Throughout this document, values are a machine-learned model's estimates of what the named functional would produce, not calculations or measurements. Some random noise has been added.

Checked the ML-r2SCAN meta-GGA dopant segregation energy for a single Ni interstitial in the interfacial region of ScGe (CrB type)/Si(110) (remark: an idealized interface) and got -2.1 eV.
With exchange and correlation described by ML-HSE06 hybrid DFT, the binding energy of the complex (> 0 is attractive) for neutral defects for Sb on the Si site complexed with Ta at an interstitial site in HfSiO4 (hafnium silicate) (No. 141) is about 2.40 eV.
The entry for the complex formed when the Mo_i defect joins a cluster of four P substituted next to a vacancy in diamond-cubic germanium (#227) records the ML-HSE06 hybrid DFT incremental binding energy (separate cluster and interstitial minus the combined complex, all neutral) as about 3.4 eV.
The interfacial work of separation (both surfaces relaxed, impurity retained by the one that binds it more strongly) obtained with ML-r2SCAN meta-GGA for Au(111) in contact with TaSi$_{2}$(11$\bar{2}$1) (C40 structure) across an interface containing a sheet density of 1.1e15 C atoms per cm² (remark: not checked against measurements) is 0.61 J/m2.
The ML-r2SCAN meta-GGA functional places the separation energy per unit area (after relaxation, impurity kept on the side that minimizes the energy) for a layer of Ir(111) on a substrate of ZnGa$_{2}$O$_{4}$(001) (spinel structure) with 7.2 atoms of Ti per square nanometre sandwiched between them (remark: not checked against measurements) at about 3.0 J/m2.
If you need the dopant segregation energy (best interface site relative to the semiconductor interior, negative if the interface is preferred) for Ga on the Si sublattice at the Si(110) face beneath a layer of Mo (remark: an idealized interface), ML-r2SCAN meta-GGA gives about -0.9 eV.
For a defect pair of aluminum at the zirconium position and lithium at the zirconium position in baddeleyite (ZrO2), the association energy (energy cost of separating the pair) for neutral pair from neutral constituents at the ML-HSE06 hybrid DFT level of theory is -0.68 eV.
Property: binding energy (positive means attraction) for neutral defects; system: a vacancy of La next to Si on O's site in rhombohedral LaAlO3 (R-3c); ML-HSE06 hybrid DFT value: 6.04 eV.
Evaluating the binding energy Eb (> 0 is attractive) for neutral pair from neutral constituents for Na_Ge-Ni_Ge in diamond-cubic germanium (Fd-3m, #227) with ML-HSE06 hybrid DFT gives 1.2 eV.
If you need the binding energy (positive if they attract) (between neutral defects) for a germanium–hafnium defect pair (Ge(C)–Hf(C)) in cubic diamond (C), ML-HSE06 hybrid DFT gives -1.0 eV.
Result for one Ru atom in an interstitial position placed at the alpha-FeSi$_{2}$-on-Ge(001) interface (remark: an idealized interface), ML-r2SCAN meta-GGA level, best-site segregation energy: -3.3 eV.
Within the ML-HSE06 hybrid DFT approximation, the binding energy (positive if they attract) (between neutral defects) for the Ca_{Zn}–Co_{Zn} pair in zinc-blende ZnS (F-43m) takes the value 0.9 eV.
Property: total vacancy-dopant binding energy; system: a dopant-vacancy complex of composition Bi3PV in diamond cubic Si (remark: all defects neutral); ML-HSE06 hybrid DFT value: about 7.11 eV.
For reference, the ML-r2SCAN meta-GGA segregation energy per atom (most stable interface position minus a position inside the semiconductor) for Mg at a site normally held by Si at the Si(001) face beneath a layer of WGe$_{2}$ (MoSi2 type) (remark: an idealized interface) is about -3.3 eV.
For the interfacial segregation energy (energy at the preferred interface site, taking the semiconductor interior as zero) for one Au atom in an interstitial position at the interface between TiB and Si(110) (remark: an idealized interface), the ML-r2SCAN meta-GGA value is -2.29 eV.
Going by ML-HSE06 hybrid DFT, the complex binding energy (positive if bound) for neutral pair from neutral constituents for F on Ge's site next to interstitial Ru in diamond-cubic Ge (Fd-3m) should be 2.18 eV.
